Estimated by a model fitted to DFT

{"compound": "InGaZnO4", "space_group": "P2/m", "system": "Re on Zn's site next to Si on Zn's site, an ordered alloy", "method": "estimated HSE06", "binding energy (positive if they attract) (Re_Zn(+1) + Si_Zn(+2) → Re_Zn–Si_Zn(+3)) [eV]": -0.5}